We used a machine-learned model to estimate what the named method would give for every value below; these are not calculations or measurements. Some random noise has been added.

If surrogate hybrid DFT (HSE06) is used for a defect pair of a Cl-on-N substitution and a Nb interstitial in h-BN, the resulting binding energy (positive if they attract) (between neutral defects) is 2.25 eV.
In the surrogate hybrid DFT (HSE06) description of a boron interstitial defect adjacent to a scandium atom occupying a molybdenum lattice site in 2H-MoS2 (No. 194), the association energy for neutral defects (positive if bound) is 2.6 eV.
The surrogate hybrid DFT (HSE06) binding energy Eb (positive = bound) for neutral pair from neutral constituents for Ga on Si's site next to Ga on Si's site in 3C-SiC (F-43m) is 0.48 eV.
Within the surrogate DFT (r2SCAN) approximation, the energy of segregation (dopant at the optimal interface site minus dopant in the semiconductor) for the a-Ho2Si2O7/Si(001) heterointerface hosting Ga on the Si sublattice (remark: an idealized interface; a learned potential made the glass) takes the value about 0.14 eV.
We report the surrogate DFT (r2SCAN) relaxed film-substrate work of separation for NiAl(110) bonded to CoSi2(111) with Si at 12.3 atoms per nm² in between (remark: not checked against measurements) as 1.65 J m-2.
In this work, the binding energy (positive if they attract) (between neutral defects) for Ba_{Mg}–N_{O} in MgO at the surrogate hybrid DFT (HSE06) level is 0.2 eV.
In the surrogate hybrid DFT (HSE06) description of cobalt replacing tin paired with molybdenum replacing tin (CoSn–MoSn) in rutile tin(IV) oxide, the pair binding energy (neutral pair from neutral constituents, energy cost of separating the pair) is 1.5 eV.
Entry for RuAl(110) deposited over S at a coverage of 0.31 ML on Re-terminated ReB2(0001) (remark: not checked against measurements): surrogate DFT (r2SCAN) work of adhesion (energy per area to part the interface into relaxed surfaces, leaving the impurity where the energy is lower) = 1.5 J m-2.
The table lists the surrogate hybrid DFT (HSE06) binding energy (positive if they attract) (between neutral defects) for a complex of Al replacing Ge and P replacing O in rutile GeO$_2$ as about 1.6 eV.
